Output of a DFT surrogate for materials that may not exist

cubic InNi₂H₂Rh₂ in Pm-3m, no. 221; ML-r2SCAN; phonon-limited resistivity at 300 K: 11.3 μΩ cm
cubic Hg₃Ca in Pm-3m, no. 221; ML-r2SCAN; phonon-limited resistivity at 300 K: 20.5 μΩ cm